Surrogate-model predictions

Co2AlSi2(0001) deposited on CaSO4(001) by surrogate r²SCAN+rVV10 (remark: this method failed a lab check: work of separation) -> W_sep 0.33 J m⁻²
FePt(101) deposited on CaCl2(110) by surrogate r²SCAN+rVV10 (remark: this method failed a lab check: work of separation) -> W_sep 0.61 J m⁻²
BaSnO3(110) deposited on Ba2BiSbO6(01-12) by surrogate r²SCAN+rVV10 -> W_sep 1.11 J m⁻²
AgScO2(01-12) deposited on SnO2(110) by surrogate r²SCAN+rVV10 -> W_sep 1.87 J m⁻²
PrOCl(001) deposited on BeO(11-20) by surrogate r²SCAN+rVV10 -> W_sep 0.31 J m⁻²
Im-3m Fe(110) on P4/mmm TaRu(111) by surrogate r²SCAN+rVV10 -> W_sep 4.4 J m⁻²
SrPd5(0001) deposited on InSb(100) by surrogate r²SCAN+rVV10 (remark: this method failed a lab check: work of separation) -> W_sep 2.69 J m⁻²
PtIn2(111) deposited on TlI(001) by surrogate r²SCAN+rVV10 (remark: this method failed a lab check: work of separation) -> W_sep 0.53 J m⁻²
Hf3Te2(001) deposited on Zr5Te4(110) by surrogate r²SCAN+rVV10 -> W_sep 0.58 J m⁻²
P3121 AlPO4(0001) on R-3c TeO3(0001) by surrogate r²SCAN+rVV10 -> W_sep 2.96 J m⁻²
I4/mcm Hf2Si(101) on R3m GeTe(11-20) by surrogate r²SCAN+rVV10 (remark: this method failed a lab check: work of separation) -> W_sep 1.96 J m⁻²
Pd4Se(100) deposited on NdScO3(001) by surrogate r²SCAN+rVV10 (remark: this method failed a lab check: work of separation) -> W_sep 1.79 J m⁻²
Pm-3m LaB6(111) on R-3m Ba3V2O8(0001) by surrogate r²SCAN+rVV10 (remark: this method failed a lab check: work of separation) -> W_sep 0.78 J m⁻²
MgWO4(010) deposited on CaCrO4(101) by surrogate r²SCAN+rVV10 -> W_sep 0.66 J m⁻²
I4/mmm Gd2BiO2(103) on Pnnm NiSb2(010) by surrogate r²SCAN+rVV10 -> W_sep 0.87 J m⁻²
PtS(110) deposited on RuP2(001) by surrogate r²SCAN+rVV10 -> W_sep 2.48 J m⁻²
A15 W(110) deposited on LaS(100) by surrogate r²SCAN+rVV10 -> W_sep 2.2 J m⁻²
Zr2N2S(0001) deposited on Li3Sb(111) by surrogate r²SCAN+rVV10 -> W_sep 0.9 J m⁻²
R-3m PtCoO2(11-20) on Cmcm ZrSi2(021) by surrogate r²SCAN+rVV10 -> W_sep 3.06 J m⁻²
YPt3(100) deposited on Ti5Si4(001) by surrogate r²SCAN+rVV10 -> W_sep 5.28 J m⁻²
Pm-3m SrTl(111) on Fm-3m Ag(110) by surrogate r²SCAN+rVV10 -> W_sep 1.64 J m⁻²
I4/mmm Li2CN2(100) on R-3m SrZrN2(10-14) by surrogate r²SCAN+rVV10 -> W_sep 0.67 J m⁻²
Pnma Pd3B(001) on P21/c MoO2(10-1) by surrogate r²SCAN+rVV10 -> W_sep 1.28 J m⁻²
Cu(100) deposited on Nb3Pt(111) by surrogate r²SCAN+rVV10 -> W_sep 3.53 J m⁻²
Al(001) on Al-ended V2AlC(0001) (211 MAX structure) by surrogate r²SCAN+rVV10 (remark: this method has passed no lab check, and failed one on pairs that react) -> W_sep 2.34 J m⁻²
Ta2N(0001) deposited on Fe3O4(111) by surrogate r²SCAN+rVV10 -> W_sep 4.11 J m⁻²
Zn(0001) deposited on SrAgP(0001) by surrogate r²SCAN+rVV10 (remark: this method failed a lab check: work of separation) -> W_sep 1.12 J m⁻²
InP(100) deposited on AlAs(100) by surrogate r²SCAN+rVV10 -> W_sep 2.65 J m⁻²
Zn(0001) on Zr-ended SrZrO3(101) (orthorhombic perovskite structure) by surrogate r²SCAN+rVV10 (remark: this method failed a lab check: a work of adhesion's change between two substrates) -> W_sep 0.8 J m⁻²
Pm-3m YbPd(110) on P-3m1 CaMg2Bi2(0001) by surrogate r²SCAN+rVV10 (remark: this method failed a lab check: work of separation) -> W_sep 1.38 J m⁻²
B13C2(0001) deposited on ThP(100) by surrogate r²SCAN+rVV10 -> W_sep 2.31 J m⁻²
Pnma ZrPtGe(001) on I4/mcm Ni2B(101) by surrogate r²SCAN+rVV10 -> W_sep 3.75 J m⁻²